Task: estimate the ML-r²SCAN+rVV10 result for R-3m NaInSe2(11-20) on F-43m InP(110) (remark: this method failed a lab check).
Answer: work of separation 0.85 J/m²

Task: estimate the ML-r²SCAN+rVV10 result for R3m InGaZnO4(11-20) deposited on Fm-3m Be2C(111) (remark: this method failed a lab check).
Answer: work of separation 1.48 J/m²